Machine-learning estimates for known or invented materials.

- Ti3NbMn2 (space group P-3m1), (10-13) surface: ML-r2SCAN workfunction 3.90 eV
- Zn2Ca4As2Te3 (space group P-3m1, #164), (0001)-oriented surface: ML-r²SCAN+rVV10 E_vac − E_VBM 5.21 eV
- ordered In0.5Ga0.5N (space group Pmc21, #26), paired Ga-on-In and In-on-Ga antisites, charge: 0: ML-r2SCAN close anti-site pair energy -0.11 eV
- CrRb2O4 (space group C2/m, #12): ML-r2SCAN static k value 6.25
- HgMgTe2 (space group I-42d): ML-r²SCAN, quasi-harmonic to first order r2SCAN-calculated average linear thermal expansivity at T = 300 K 5.6 10⁻⁶/K
- amorphous Si60Y27Al13 oxide: ML-r2SCAN (remark: a learned potential made the glass) formation energy E_f -3.18 eV per atom
- TaRuO5 (space group Pbam, #55): ML-r²SCANh E_form -2.00 eV per atom
- NbFe2Ru (space group F-43m), (111) surface: ML-r2SCAN E_surf 2.66 J m-2
- Te0.52Hf0.25Ge0.23 glass: ML-r²SCAN with HSE06's shift (remark: a learned potential made the glass; this method failed a lab check) predicted band gap energy by the Tauc method 1.19 eV
- GaScLaO4 (space group Immm, #71): ML-r2SCAN r2SCAN-calculated ε_inf 5.09
- a-HfO2 covered by Mg3Ga: ML-r2SCAN (remark: a learned potential made the glass) unrelaxed W_ad 1.92 J m-2
- La10Ag3Ge3Te5 (space group Cm): ML-HSE06 predicted band gap E_g 0.00 eV